Properties predicted by machine learning for possibly hypothetical materials (not calculations).

ML-r²SCAN predicts that YScNi₂Ga₂ [P-3m1, trigonal] has an interband ε2 at 2 eV of 13.1. ML-r²SCAN gives Mo₅NbC₆ [C2/m, monoclinic] an interband ε2 at 2 eV of 21.1. ML-r²SCAN gives Ti₆Se [P-31c, trigonal] an interband ε2 at 2 eV of 26.1. ML-r²SCAN gives Ba₂Ni₄SeN [P3m1, trigonal] an interband ε2 at 2 eV of 10.2. ML-r²SCAN predicts that Ru2PTe [P63/mmc] has an interband ε2 at 2 eV of 19.0. ML-r²SCAN gives Sr₃Ni₄Sn₂ [P-3m1, trigonal] an interband ε2 at 2 eV of 9.9. ML-r²SCAN predicts that Sc22Ge6Sb3S11 [R3m] has an interband ε2 at 2 eV of 13.4. ML-r²SCAN gives MgSAl2 [P63/m] an interband ε2 at 2 eV of 18.6. ML-r²SCAN predicts that CaLaIn₆ [P4/mmm, tetragonal] has an interband ε2 at 2 eV of 17.5. ML-r²SCAN predicts that Ba3Sr13 [Amm2] has an interband ε2 at 2 eV of 5.85. ML-r²SCAN predicts that Ge5PbP2 [I4/mcm] has an interband ε2 at 2 eV of 19.5. ML-r²SCAN predicts that CaPd₆Bi₆ [Immm, orthorhombic] has an interband ε2 at 2 eV of 19.4. ML-r²SCAN gives CeY₁₂Ag₁₀TePt₃ [P-62m, hexagonal] an interband ε2 at 2 eV of 11.1. ML-r²SCAN gives WPtSi [P3212] an interband ε2 at 2 eV of 22.5. ML-r²SCAN predicts that Mg4Cu2Al [R-3m] has an interband ε2 at 2 eV of 27.0. ML-r²SCAN predicts that Zr₃MoCo₈ [R3m, rhombohedral] has an interband ε2 at 2 eV of 28.7. ML-r²SCAN gives ScRh₄ZnAl₂ [P4/mmm, tetragonal] an interband ε2 at 2 eV of 19.3. ML-r²SCAN predicts that Ca₇Rh₃ [C2/m, monoclinic] has an interband ε2 at 2 eV of 13.1. ML-r²SCAN predicts that Cr₅Ag₂Si₂ [Cmce, orthorhombic] has an interband ε2 at 2 eV of 22.1. ML-r²SCAN predicts that Ti₆Be₂B₈CN [Pmn2₁, orthorhombic] has an interband ε2 at 2 eV of 20.3. ML-r²SCAN predicts that Zr₂Cu₃ZnP₄ [P-4m2, tetragonal] has an interband ε2 at 2 eV of 20.4. ML-r²SCAN predicts that Mg₂In [P6₃/mmc, hexagonal] has an interband ε2 at 2 eV of 26.3. ML-r²SCAN predicts that TaTi₂Cr₃ [P4/mmm, tetragonal] has an interband ε2 at 2 eV of 19.7. ML-r²SCAN gives Mg₂Zn₂Al [P4/mbm, tetragonal] an interband ε2 at 2 eV of 18.6. ML-r²SCAN predicts that Ti6Pd5Ir [Immm] has an interband ε2 at 2 eV of 16.6. ML-r²SCAN gives CaTa₂Al₄ [Fddd, orthorhombic] an interband ε2 at 2 eV of 18.9. ML-r²SCAN predicts that Ca₅CuSi₂ [I4/mcm, tetragonal] has an interband ε2 at 2 eV of 13.0. ML-r²SCAN gives Pt₄IrAg₂ [R-3m, rhombohedral] an interband ε2 at 2 eV of 18.9. ML-r²SCAN gives CuAlSn₂ [C2/m, monoclinic] an interband ε2 at 2 eV of 28.0. ML-r²SCAN predicts that Zn₇Rh₃ [C2/m, monoclinic] has an interband ε2 at 2 eV of 14.2. ML-r²SCAN predicts that WMnRuAl [F-43m, cubic] has an interband ε2 at 2 eV of 36.8. ML-r²SCAN gives HfNbFAl [F-43m, cubic] an interband ε2 at 2 eV of 19.0.